{"formula": "YAu on c-BN(110)", "xc": "ML-r2SCAN with HSE06 band edges", "remark": "this method failed a lab check", "n-SBH [eV]": 2.61}
{"formula": "monoclinic SrCa2GeI2", "sg": "C2/m, #12", "case": "(001) face", "xc": "an ML model of the study of adsorption in HSE06+D4 (starting from r2SCAN+rVV10's structures)", "E_ads of CO (HSE06+D4) [eV]": -0.72}
{"formula": "a-GeSiPSe (atomic ratio Ge:Si:P:Se = 38:27:6:29)", "xc": "ML-r2SCAN with HSE06's shift", "remark": "a learned potential made the glass; this method failed a lab check", "estimated optical band gap (Tauc) [eV]": 0.88}
{"formula": "rhombohedral FrGdS2", "sg": "R-3m, #166", "case": "(10-11) face, from the bulk band edges", "xc": "ML-r2SCAN+rVV10", "ionization energy [eV]": 4.31}
{"formula": "a-Si–B–O–N (34 at.% Si, 1.4 at.% B, 53.6 at.% O and 11 at.% N)", "xc": "ML-r2SCAN+rVV10", "remark": "a learned potential made the glass", "Young's modulus (Y) [GPa]": 89}
{"formula": "WSi2 (101)/ZnGeP2 (110) interface, coincidence cell 2", "xc": "ML-r2SCAN+rVV10 with HSE06 band edges", "remark": "this method failed a lab check", "n-SBH [eV]": 0.91}
{"formula": "monoclinic La2O3", "sg": "C2/m, #12", "case": "oxygen vacancy defect", "xc": "ML-HSE06 hybrid DFT", "remark": "further charges may be stable", "acceptor ionization energy (0/-1) [eV]": 4.72}
{"formula": "MgS0.25Se0.75/Al0.1875Ga0.8125As0.5625Sb0.4375 heterojunction, coherently strained to (001)-oriented GaAs", "xc": "ML-HSE06 + spin-orbit coupling", "remark": "this method failed a lab check", "VBM of MgS0.25Se0.75 relative to Al0.1875Ga0.8125As0.5625Sb0.4375 [eV]": -2.35}
{"formula": "orthorhombic ordered ZnSe0.75S0.25", "sg": "Pmn2_1, #31", "case": "evaluated at temperature T = 300 K", "xc": "ML-r2SCAN+rVV10", "isotope-pure lattice thermal conductivity (LTC) [W m⁻¹ K⁻¹]": 16.0}
{"formula": "Tc (0001)/Gd3BiO3 (100) interface", "xc": "ML-r2SCAN+rVV10 with HSE06 band edges", "remark": "this method failed a lab check; 4f levels left out", "n-SBH [eV]": 0.94}
{"formula": "orthorhombic Mn3Be3GaGeBr15", "sg": "P222_1, #17", "xc": "ML-r2SCAN+rVV10", "valence-band hole effective mass [m_e]": 6.2}
{"formula": "a-AlZnSiH (atomic ratio Al:Zn:Si:H = 52:21:6:21, mass density 1.953 g cm⁻³)", "xc": "ML-r2SCAN+rVV10", "remark": "a learned potential made the glass", "E_form [eV per atom]": 0.04}
{"formula": "GaAs0.5Sb0.5/In0.4375Al0.0625Ga0.5As heterojunction, coherently strained to (001)-oriented InAs", "xc": "ML-HSE06 + spin-orbit coupling", "remark": "this method failed a lab check", "VBM of GaAs0.5Sb0.5 relative to In0.4375Al0.0625Ga0.5As [eV]": 0.30}
{"formula": "triclinic BaSrZnS3", "sg": "P1, #1", "xc": "ML-r2SCAN and r2SCAN+rVV10", "electronic dielectric constant": 4.82}
{"formula": "α-In2Se3 monolayer (tetrahedral In down) in contact with TiC (100)", "xc": "ML-r2SCAN+rVV10 with HSE06 band edges", "remark": "this method failed a lab check", "n-SBH [eV]": 0.55}
{"formula": "orthorhombic SnCdPo2", "sg": "Pnma, #62", "case": "(100) face", "xc": "ML-r2SCAN+rVV10", "surface energy per unit area [J/m2]": 0.26}
{"formula": "monoclinic Sm2Zr3Si4", "sg": "P2_1/c, #14", "xc": "ML-r2SCAN meta-GGA", "B0 [GPa]": 110}
{"formula": "amorphous Sb53Te15Se23S9", "xc": "ML-r2SCAN+rVV10", "remark": "a learned potential made the glass", "Young's modulus (Y) [GPa]": 22.8}
{"formula": "monoclinic Sn3Te2", "sg": "C2/m, #12", "xc": "ML-r2SCAN+rVV10", "E_f [eV per atom]": -0.14}
{"formula": "PtS2 monolayer in contact with Au (100)", "xc": "ML-r2SCAN+rVV10 with HSE06 band edges", "remark": "this method failed a lab check", "n-SBH [eV]": 0.91}
{"formula": "monolayer InSe on Rh(111)", "xc": "ML-r2SCAN+rVV10 with HSE06 band edges", "remark": "this method failed a lab check", "n-SBH [eV]": 0.52}
{"formula": "cubic BAl3As4", "sg": "P-43m, #215", "xc": "ML-r2SCAN meta-GGA", "valence-band hole effective mass [m_e]": 0.49}
{"formula": "interface between NiAl (110) and N-terminated Ti3AlN (111) (antiperovskite structure)", "xc": "ML-r2SCAN+rVV10", "remark": "this method failed a lab check", "ideal work of separation (W_sep) [J/m2]": 3.14}
{"formula": "monoclinic Ag2NbO2(PO4)", "sg": "C2/m, #12", "xc": "ML-r2SCAN meta-GGA", "valence-band hole effective mass [m_e]": 6.9}
{"formula": "CdS (000-1) covered by Ru2Si", "xc": "ML-r2SCAN meta-GGA", "specific interfacial energy [J/m2]": 1.13}
{"formula": "platinum in tungsten at 400 K", "xc": "ML-r2SCAN meta-GGA", "free energy of solute segregation to grain boundaries [eV]": -1.75}
{"formula": "cubic VCrFe6", "sg": "Pm-3, #200", "xc": "ML-r2SCAN meta-GGA", "electrical resistivity at 300 K [μΩ·cm]": 24.1}
{"formula": "Ba3Ca4Al2Sn9", "sg": "P4mm", "xc": "ML-r2SCAN meta-GGA", "electrical resistivity at 300 K [μΩ·cm]": 73}
{"formula": "Rb2Sn2Te3", "sg": "P21/c", "case": "Te migration by the interstitial mechanism, path: the easiest", "xc": "ML-r2SCAN on a learned potential's paths", "migration barrier [eV]": 0.39}
{"formula": "monoclinic Li3Cd2SbO6", "sg": "C2/m, #12", "xc": "ML-r2SCAN, averaged at 300 K, over all directions", "⟨mh*⟩ [m_e]": 2.11}
{"formula": "6H-SiC (000-1) covered by Ni2In", "xc": "ML-r2SCAN with HSE06 band edges", "remark": "this method failed a lab check", "n-SBH [eV]": 1.16}
{"formula": "monoclinic Sc4N3", "sg": "C2/m, #12", "xc": "ML-r2SCAN meta-GGA", "electrical resistivity at 300 K [μΩ·cm]": 23.3}